Estimates for ideal, clean interfaces

We ran ML-estimated r²SCAN+rVV10 on Cu₂ZnGeS₄(001) (I4̄2m) covered by SrZnF₄(001) (I4₁/a) and found that its work of separation is 0.58 J/m².
When TaN(112̄0) (P6̄m2) covered by SrMg(110) (Pm3̄m) is calculated with ML-estimated r²SCAN+rVV10, the work of separation is 2.31 J/m².
When CaGeN₂(110) (I4̄2d) covered by Ti(0001) (P6₃/mmc) is calculated with ML-estimated r²SCAN+rVV10 (remark: this method failed a lab check: work of separation), the work of separation is 3.13 J/m².
When R-3m Sb2Te3(0001) on Fm-3m Mg2Si(111) is calculated with ML-estimated r²SCAN+rVV10, the work of separation is 0.7 J/m².
We ran ML-estimated r²SCAN+rVV10 on Bi₄Se₃(0001) (R3̄m) covered by ThN(111) (Fm3̄m) and found that its work of separation is 2.82 J/m².
When Ba₅Sb₄(201) (Cmce) covered by ScPtSb(110) (F4̄3m) is calculated with ML-estimated r²SCAN+rVV10, the work of separation is 1.43 J/m².
We ran ML-estimated r²SCAN+rVV10 on Sb₂S₃(101) (Pnma) covered by Ir(100) (Fm3̄m) (remark: this method failed a lab check: work of separation) and found that its work of separation is 3.12 J/m².
We ran ML-estimated r²SCAN+rVV10 on CaO(100) (Fm3̄m) covered by YIr₂(100) (Fd3̄m) (remark: this method failed a lab check: work of separation) and found that its work of separation is 1.13 J/m².
We ran ML-estimated r²SCAN+rVV10 on La₄Ti₃O₁₂(011̄2) (R3̄) covered by V₃B₂(100) (P4/mbm) (remark: this method failed a lab check: work of separation) and found that its work of separation is 2.37 J/m².
When I4/mcm CuAl2(110) on Pbcn MgNb2O6(100) is calculated with ML-estimated r²SCAN+rVV10 (remark: this method failed a lab check: work of separation), the work of separation is 1.21 J/m².
When Sm₂O₂Se(011̄1) (P3̄m1) covered by ThNi₂(101̄0) (P6/mmm) is calculated with ML-estimated r²SCAN+rVV10 (remark: this method failed a lab check: work of separation), the work of separation is 2.04 J/m².
When Pnma CoB(001) on Immm LiC(101) is calculated with ML-estimated r²SCAN+rVV10 (remark: this method failed a lab check: work of separation), the work of separation is 1.28 J/m².
When LiAlO₂(100) covered by Ni(001) is calculated with ML-estimated r²SCAN+rVV10 (remark: this method failed a lab check: a work of adhesion's change between two substrates), the work of separation is 0.96 J/m².
When TiTc(110) (Pm3̄m) covered by PtSe₂(0001) (P3̄m1) is calculated with ML-estimated r²SCAN+rVV10, the work of separation is 2.16 J/m².
When BaSnO₃(110) (Pm3̄m) covered by AlInAs₂(100) (P4̄m2) [zincblende (110)] is calculated with ML-estimated r²SCAN+rVV10, the work of separation is 1.92 J/m².
When I-42d CuGaSe2(101) on P42/mnm GeO2(101) is calculated with ML-estimated r²SCAN+rVV10, the work of separation is 0.51 J/m².
We ran ML-estimated r²SCAN+rVV10 on Ag(111) (Fm3̄m) covered by Li(111) (Im3̄m) and found that its work of separation is 1.62 J/m².
When Nb₄AlC₃(0001) (P6₃/mmc) covered by Pd₃B(001) (Pnma) is calculated with ML-estimated r²SCAN+rVV10, the work of separation is 4.1 J/m².
When Pmmn Cu3Al(100) on Cmcm YGe(001) is calculated with ML-estimated r²SCAN+rVV10, the work of separation is 2.08 J/m².
When Pm-3m YbPd(111) on P63/mmc La(0001) is calculated with ML-estimated r²SCAN+rVV10, the work of separation is 2.63 J/m².
When NaYS₂(0001) (R3̄m) covered by Pt₂Si(112) (I4/mmm) is calculated with ML-estimated r²SCAN+rVV10 (remark: this method failed a lab check: work of separation), the work of separation is 0.5 J/m².
When SrZrO₃(110) (Pm3̄m) covered by Hf₃AlN(001) (Cmcm) is calculated with ML-estimated r²SCAN+rVV10 (remark: this method failed a lab check: work of separation), the work of separation is 2.04 J/m².
When Fm-3m Co2MnSi(111) on Pnma Ni3B(010) is calculated with ML-estimated r²SCAN+rVV10, the work of separation is 4.66 J/m².
We ran ML-estimated r²SCAN+rVV10 on Ta(110) (Im3̄m) covered by Nb₂₁S₈(110) (I4/m) and found that its work of separation is 4.31 J/m².
When NdS₂(100) (P2₁/c) covered by BiInO₃(110) (Pna2₁) is calculated with ML-estimated r²SCAN+rVV10, the work of separation is 0.88 J/m².
When PbWO₄(101) covered by Sc(0001) is calculated with ML-estimated r²SCAN+rVV10 (remark: this method failed a lab check: a work of adhesion's change between two substrates), the work of separation is 2.48 J/m².
When SrBiO₃(011) (P2₁/c) covered by Ba₂TiO₄(010) (P2₁/c) is calculated with ML-estimated r²SCAN+rVV10, the work of separation is 1.39 J/m².
We ran ML-estimated r²SCAN+rVV10 on Ta₂GaC(0001) (P6₃/mmc) covered by ScB₁₂(100) (Fm3̄m) and found that its work of separation is 4.92 J/m².
We ran ML-estimated r²SCAN+rVV10 on BaZnOS(010) (Cmcm) covered by LiI(100) (Fm3̄m) and found that its work of separation is 0.38 J/m².
We ran ML-estimated r²SCAN+rVV10 on Fm-3m Rb2Te(111) on Pm-3m K3AuO(110) and found that its work of separation is 0.39 J/m².
We ran ML-estimated r²SCAN+rVV10 on AgYTe₂(101) (P4̄2₁m) covered by XeF₃(101̄) (P2₁/c) and found that its work of separation is 3.08 J/m².
We ran ML-estimated r²SCAN+rVV10 on P21/m TaS3(10-1) on P4/mmm CoPt(100) and found that its work of separation is 1.83 J/m².